Q: What does ML-r²SCAN give for tetragonal Ca₃Zn₆Hg₃S₈O₄ [P4/mmm, No. 123] (at 300 K)?
A: The lattice thermal conductivity κ_pure of isotopically pure material is 1.5 W/(m K).

Q: What does ML-r²SCAN give for monoclinic CsLa₃Tl₂Te₃Se₃ [Cm, No. 8] (at 300 K)?
A: The lattice thermal conductivity κ_pure of isotopically pure material is 0.7 W/(m K).

Task: estimate the ML-r²SCAN+rVV10 result for monoclinic TlInBr₃ [P2₁/c, No. 14] (temperature: 300).
Answer: direction-averaged phonon thermal conductivity of the isotopically pure crystal at 300 K from the Boltzmann transport equation with r2SCAN 0.24 W/(m K)

Q: What does ML-r²SCAN give for monoclinic Sr₅Cu₁₂GeSi₆Se₂₄ [C2, No. 5]?
A: The direction-averaged phonon thermal conductivity of the isotopically pure crystal at 300 K from the Boltzmann transport equation with r2SCAN is 0.5 W/(m K).